| Compound | Symmetry | Case | Theory | Remark | Result |
|---|---|---|---|---|---|
| I4/mmm Ba2SnO4(001) on Fm-3m CaTe(100) | - | - | ML-r²SCAN+rVV10 with HSE06 band edges | - | band offset VBM(film) − VBM(substrate) -2.46 eV |
| KGd(SO₄)₂·H₂O | P2₁/c, monoclinic | - | ML-r²SCAN | - | mean linear CTE at room temperature 16.5 ×10⁻⁶ K⁻¹ |
| amorphous Y45Si43Al12 oxynitride with 37% N | - | - | ML-HSE | a learned potential made the glass | estimated electronic band gap taking tail states into account 4.23 eV |
| monolayer MoSSe (Se side down) on In(101) | - | - | ML-r²SCAN+rVV10 | - | unrelaxed W_sep 0.44 J/m^2 |
| Mg4B2Rh7Au | P2/m | - | ML-r²SCAN, quasi-harmonic to first order | - | r²SCAN orientation-averaged coefficient of linear thermal expansion at room temperature 10.4 ×10⁻⁶ K⁻¹ |
| amorphous Sn90Zn10 oxide | - | - | ML-r²SCAN+rVV10 | a learned potential made the glass | E-modulus 126 GPa |
| amorphous Si₁₄.₆Nb₁₂.₁Ti₈.₉O₃₉.₃N₂₅.₂ | - | - | ML-r²SCAN | a learned potential made the glass | dielectric constant κ (static) 17.4 |
| YVZn₂ intermetallic | P-6m2, hexagonal | - | ML-r²SCAN | - | E_form -0.20 eV atom⁻¹ |
| β-Al₀.₂₅In₀.₂₅Ga₁.₅O₃/β-Al₀.₇₅In₀.₅Ga₀.₇₅O₃ heterostructure, coherently strained to (−201)-oriented β-Al₀.₅Ga₁.₅O₃ | - | - | an ML model of a dielectric-dependent hybrid + spin-orbit coupling | this method failed a lab check | band offset CBM(second layer) − CBM(first layer) 0.06 eV |
| lanthanum iridium sulfide (La₃IrS₆) | I2₁2₁2₁, orthorhombic | for T = 300 K | ML-r²SCAN+rVV10 | - | isotopically pure lattice thermal conductivity 2.12 W/m·K |
| amorphous Hf44Cu37N19 | - | - | ML-r²SCAN | a learned potential made the glass; the modulus is about 15% above a fully relaxed glass's | E-modulus 123 GPa |
| thorium tantalum iron hydride (ThTa₂Fe₆H₇) | P6₃mc, hexagonal | - | ML-r²SCAN | - | modulus of rigidity (G) 68 GPa |
| La₂Zn₅In₃ intermetallic | Ibam, orthorhombic | (100) surface | ML-GGA-PBEsol | - | surface energy σ 1.06 J/m^2 |
| amorphous Zr₃₄.₅La₃.₈O₃₅.₈N₂₅.₉ | - | - | ML-r²SCAN+rVV10 | a learned potential made the glass | material density 5.64 g/cm^3 |
| sodium lithium chromium fluoride (NaLi₂CrF₆) | R3, rhombohedral | - | ML-r²SCAN+U+rVV10 | without LO-TO splitting | highest phonon wavenumber at q = 0 (without LO–TO splitting) 590 cm-1 |
| Si₁₋ₓGeₓ (x = 0.8125)/AlAs heterostructure, coherently strained to (110)-oriented Ge | - | - | ML-HSE06 + spin-orbit coupling | this method failed a lab check | band offset CBM(second layer) − CBM(first layer) 0.01 eV |
| RbTmS₂(10-11)/SnTe(100) interface | - | - | ML-r²SCAN+rVV10 with HSE06 band edges | 4f levels left out | band offset VBM(film) − VBM(substrate) -2.21 eV |
| Ra₁₃Si₁₄O (100) surface | C2/m, monoclinic | - | ML-r²SCAN | - | work function 2.19 eV |
| KPbNbVO₆ | I4₁22, tetragonal | - | ML-r²SCAN | - | estimated band-gap energy 0.83 eV |
| calcium gold germanide (Ca₆Au₅Ge) | Cmmm, orthorhombic | - | ML-r²SCAN | - | ħω_p 4.21 eV |
| amorphous iron-cobalt-boron (38 at.% Fe, 21 at.% Co and 41 at.% B) | - | - | ML-r²SCAN | a learned potential made the glass | material density 7.15 g/cm^3 |
| C18H18SiSn | P-1 | at 300 K | ML-r²SCAN | - | isotopically pure lattice thermal conductivity 1.19 W/m·K |
| calcium germanide (Ca₂Ge) | Pnma, orthorhombic | substitutional Ce on the Ca site | ML-HSE | further charges may be stable | (+/0) charge transition level above the VBM 0.52 eV |
| Ta5Hf3C4 | Pm | neutral C vacancy, C-rich | ML-r²SCAN | - | formation enthalpy 2.97 eV |